At the ML-r2SCAN level, Ti2Se (C2/m) shows a reflectance at 633 nm of 50.0 %.
At the ML-r2SCAN with HSE06 band edges level, substitutional manganese on the gallium site in AgGaSe2 (I-42d) (at the defect's most favorable μ limit) (remark: further charges may be stable) shows a defect formation energy ΔHD,q (q = -1, EF = EV) of 0.92 eV.